Please note that all values here are machine-learned estimates of the indicated method's results, not actual calculations or measurements. Some random noise has been added.

For reference, the ML-HSE06 binding energy (drop in energy from two distant neutral defects to one neutral pair) for Cu at an interstitial site next to a single C interstitial in wurtzite BeO is 4.90 eV.
Using ML-HSE06, we find that the pair binding energy for the first-neighbour pair formed by Al at a site normally held by Te and a single Ti adatom in monolayer MoTe2 (remark: all defects neutral) is about 1.1 eV.
The predicted binding energy for bulk 2H-WS2 in which a vacancy on the W sublattice has captured one B atom in an interstitial position (remark: all defects neutral), using ML-HSE06, is 3.7 eV.
Checked the ML-HSE06 pairing energy (isolated neutral defects minus neutral pair, positive if bound) for a complex of the Cr_i defect and the B_Ti substitutional defect at nearest-neighbour separation in rutile TiO2 and got about 3.9 eV.
This section concerns the Mn_i defect directly beside a single Br atom replacing O in LaAlO3, whose pair dissociation energy (energy needed to split the neutral pair into isolated neutral defects) in ML-HSE06 is 0.7 eV.
ML-HSE06 predicts the binding energy (separated minus paired, all defects neutral) for the nearest-neighbour configuration of Ta occupying one Ga site and B occupying one In site in InGaAs2 to be 0.4 eV.
ML-HSE06 puts the defect-defect binding energy for a pair of adjacent defects in SrTiO3 (I4/mcm) comprising substitutional As on the Ti site and the Ti vacancy (remark: all defects neutral) at 3.4 eV.
The entry for interstitial Pt with the Y-on-La substitution as its nearest neighbour in La2O3 records the ML-HSE06 neutral binding energy (referenced to the two isolated neutral defects, positive if pairing is favoured) as about 0.7 eV.
We report the ML-HSE06 complex binding energy (sum of the two neutral formation energies minus that of the neutral pair) for bixbyite Sc2O3 containing substitutional Ga on the Sc site and Mn substituting for Sc as nearest neighbours as 0.6 eV.
In the case of P occupying one O site immediately neighbouring Na occupying one Hf site in hafnon, HfSiO4, the neutral complex binding energy from ML-HSE06 is 5.6 eV.
Property: neutral-state binding energy; system: interstitial Hf and the Ga-on-W substitution in adjacent positions in the bulk 2H-WSe2 lattice; ML-HSE06 value: 4.1 eV.
For the 1NN complex of As occupying one O site with Cl on the O sublattice in bixbyite Sc2O3, the defect-pair binding energy (all species neutral, positive for attraction) at the ML-HSE06 level of theory is about 3.0 eV.
